orthorhombic BaIrSn2 (Cmcm), (101)-oriented surface by ML-r2SCAN+rVV10 → work function 3.47 eV
orthorhombic MgPdSn (Pnma), (101)-oriented surface by ML-DFT (r2SCAN) → work function 3.92 eV
trigonal LiCo8In6Bi2 (P-31m), (0001)-oriented surface by ML-DFT (r2SCAN) → work function 3.71 eV
monoclinic Fe3Pd3B2 (P2_1), (101)-oriented surface by ML-DFT (r2SCAN) → work function 4.53 eV
monoclinic As3O2Sb2 (C2/m), (10-1)-oriented surface by ML-r2SCAN+rVV10 → work function 4.51 eV
cubic Y3TlC (Pm-3m), (211)-oriented surface by ML-DFT (r2SCAN) → work function 2.71 eV
orthorhombic Ba3Pd2P3 (Cmcm), (130)-oriented surface by ML-DFT (r2SCAN) → work function 2.96 eV
hexagonal MnAl4C4 (P6_3/mmc), (0001)-oriented surface by ML-DFT (PBEsol) → work function 3.62 eV
tetragonal Zr7Pd35Te12 (I4/mmm), (107)-oriented surface by ML-DFT (r2SCAN) → work function 4.54 eV
monoclinic CaGa5Si3 (Pm), (11-2)-oriented surface by ML-DFT (r2SCAN) → work function 4.12 eV
orthorhombic PdGa2 (Cmmm), (100)-oriented surface by ML-DFT (r2SCAN) → work function 4.43 eV
tetragonal ScZr4As5 (I4/m), (310)-oriented surface by ML-DFT (r2SCAN) → work function 3.66 eV